A fitted model's guesses for materials that may not exist (not first-principles results):

Calculations on TiPd2Zn in P4/mmm, No. 123 with ML-r²SCAN yield a lightness in the CIE L*a*b* color space of 76.9.
Calculations on Cr2IrAu3In2 in P3m1, No. 156 with ML-r²SCAN yield a lightness in the CIE L*a*b* color space of 78.5.
Calculations on TaMo2NiB3 in Cmcm, No. 63 with ML-r²SCAN yield a lightness in the CIE L*a*b* color space of 78.9.
Calculations on MgTiRh2 in P4/mmm, No. 123 with ML-r²SCAN yield a lightness in the CIE L*a*b* color space of 75.2.
Calculations on VBa2Pt in P4/mmm, No. 123 with ML-r²SCAN yield a lightness in the CIE L*a*b* color space of 73.1.
With ML-r²SCAN, we obtain for VMnFGe in F-43m, No. 216 a lightness in the CIE L*a*b* color space of 75.9.
Calculations on ScHf4In5 in P4/mmm, No. 123 with ML-r²SCAN yield a lightness in the CIE L*a*b* color space of 74.3.
Calculations on ordered Sc3SbSe0.5S1.5 in C2/m, No. 12 with ML-r²SCAN yield a lightness in the CIE L*a*b* color space of 66.1.
With ML-r²SCAN, we obtain for Zr6Ta2Bi3C4Se in I4mm, No. 107 a lightness in the CIE L*a*b* color space of 73.1.
Calculations on GdIrGe in Pnma, No. 62 with ML-r²SCAN yield a lightness in the CIE L*a*b* color space of 71.6.
With ML-r²SCAN, we obtain for Nb3MoGa2Te2 in P3m1, No. 156 a lightness in the CIE L*a*b* color space of 74.6.
With ML-r²SCAN, we obtain for Ni2MnSn in P4/mmm a lightness in the CIE L*a*b* color space of 75.4.
Calculations on Mo2CuGe5 in Cmmm, No. 65 with ML-r²SCAN yield a lightness in the CIE L*a*b* color space of 77.4.
With ML-r²SCAN, we obtain for ordered Hf0.6Ti0.4CuS3 in F222, No. 22 a lightness in the CIE L*a*b* color space of 64.1.
With ML-r²SCAN, we obtain for MgPtB4 in I4/mcm, No. 140 a lightness in the CIE L*a*b* color space of 70.6.
Calculations on Be6Sn2C in P4/mmm with ML-r²SCAN yield a lightness in the CIE L*a*b* color space of 75.1.
With ML-r²SCAN, we obtain for Y2RuAu6 in P-3m1, No. 164 a lightness in the CIE L*a*b* color space of 81.3.
With ML-r²SCAN, we obtain for YAg3Si2 in C2/m a lightness in the CIE L*a*b* color space of 75.2.
Calculations on YSc4Zr in Pmma, No. 51 with ML-r²SCAN yield a lightness in the CIE L*a*b* color space of 78.5.
Calculations on Pt7Ag2Sn in I4/mmm, No. 139 with ML-r²SCAN yield a lightness in the CIE L*a*b* color space of 84.1.
With ML-r²SCAN, we obtain for VRh2Ru in Ama2, No. 40 a lightness in the CIE L*a*b* color space of 87.5.
Calculations on Li5Te4 in I4/m, No. 87 with ML-r²SCAN yield a lightness in the CIE L*a*b* color space of 57.9.
Calculations on MgTa4Re2C6 in P63/mmc, No. 194 with ML-r²SCAN yield a lightness in the CIE L*a*b* color space of 75.0.
Calculations on Ca4Pt in Cmce, No. 64 with ML-r²SCAN+rVV10 yield a lightness in the CIE L*a*b* color space of 85.8.